## largely disordered Cd3Ca on amorphous ZrO2
ML-DFT (r2SCAN) results
remark: a learned potential made the glass; this method failed a lab check
Φm,eff: 3.54 eV

## FeBe3H4 (space group P-43m)
ML-DFT (r2SCAN) results
valence-band hole effective mass: 3.4 m_e

## a-Ge0.7Zr0.3O2/Si interface
ML-r2SCAN with hybrid band edges results
remark: a learned potential made the glass; this method failed a lab check
conduction-edge offset (barrier for electrons): 0.95 eV

## a-BeSrO2/SiGe interface
ML-r2SCAN with hybrid band edges results
remark: a learned potential made the glass; this method failed a lab check
conduction-edge offset (barrier for electrons): 2.08 eV

## tetragonal Sr2Pd3AgZn4 (space group P-4m2)
ML-DFT (r2SCAN) results
plasma frequency ωp: 4.77 eV

## monoclinic Al7BN8 (space group Cm), (021) surface
ML-DFT (r2SCAN) results
γ_surf: 2.08 J/m^2

## monoclinic Cs14Pu7TiI28Cl17 (space group C2/m)
ML-r2SCAN+U results
predicted band-gap energy: 0.71 eV

## Sn-Si-In-O glass (cation ratio Sn:Si:In = 58:27:15)
ML-r2SCAN+rVV10 results
remark: a learned potential made the glass
Young's modulus: 101 GPa

## orthorhombic AuZnGa (space group Pnma)
ML-DFT (r2SCAN) results
plasma frequency ωp: 6.89 eV

## orthorhombic Ti2CuB3 (space group Cmcm)
ML-DFT (r2SCAN) results
shear elastic modulus: 184 GPa

## orthorhombic BaPdS2 (110) grown on post-perovskite CaPtO3 (010)
ML-r2SCAN+rVV10 results
remark: this method failed a lab check
work of separation: 1.48 J/m^2

## InxGa1−xAs (x = 0.3125)/InxAl1−xP (x = 0.125) heterojunction (substrate: In0.25Ga0.75P(001))
ML-HSE06 + SOC results
remark: this method failed a lab check
conduction-band offset (In0.125Al0.875P minus In0.3125Ga0.6875As): 0.03 eV